Learned estimates of DFT results (not first-principles results).

We ran ML-r2SCAN+D3 on amorphous Te₄₃Se₃₁Sb₂₆ (remark: a learned potential made the glass) and found that its formation energy per atom (ΔEf) is -0.04 eV per atom.
We ran ML-r2SCAN+D3 on amorphous Se₆₀Sn₂₄Ga₈Si₈ (remark: a learned potential made the glass) and found that its formation energy per atom (ΔEf) is -0.38 eV per atom.
When amorphous Al₀.₈₈Ta₀.₁₂O₁.₁₂N₀.₃₃ is calculated with ML-DFT (r2SCAN) (remark: a learned potential made the glass), the formation energy per atom (ΔEf) is -2.60 eV per atom.
When amorphous Te₆₂As₁₆Si₁₂S₁₀ is calculated with ML-r2SCAN+D3 (remark: a learned potential made the glass), the formation energy per atom (ΔEf) is 0.00 eV per atom.
We ran ML-DFT (r2SCAN) on amorphous SiO₂-Al₂O₃-Ta₂O₅ (molar ratio 88.3:9.5:2.2) (remark: a learned potential made the glass) and found that its formation energy per atom (ΔEf) is -2.93 eV per atom.
We ran ML-r2SCAN+D3 on amorphous Te₄₆Ge₃₈Sb₁₆ (remark: a learned potential made the glass) and found that its formation energy per atom (ΔEf) is 0.06 eV per atom.
We ran ML-r2SCAN+D3 on amorphous Ge20Ga11Si6Se63 (remark: a learned potential made the glass) and found that its formation energy per atom (ΔEf) is -0.33 eV per atom.
When amorphous Te₄₃Ge₂₈Sb₂₃Se₆ is calculated with ML-r2SCAN+D3 (remark: a learned potential made the glass), the formation energy per atom (ΔEf) is 0.02 eV per atom.
When amorphous S₃₄Se₂₈Si₁₈Sb₁₃As₇ is calculated with ML-r2SCAN+D3 (remark: a learned potential made the glass), the formation energy per atom (ΔEf) is -0.37 eV per atom.
When amorphous As91Sr9 oxynitride with 22% N is calculated with ML-DFT (r2SCAN) (remark: a learned potential made the glass), the formation energy per atom (ΔEf) is -1.57 eV per atom.
When amorphous SiO₂–MgO (75 mol% SiO₂, 25 mol% MgO) is calculated with ML-DFT (r2SCAN) (remark: a learned potential made the glass), the formation energy per atom (ΔEf) is -2.91 eV per atom.
When amorphous Se₄₁Te₂₆Si₁₇Sb₁₆ is calculated with ML-r2SCAN+D3 (remark: a learned potential made the glass), the formation energy per atom (ΔEf) is -0.20 eV per atom.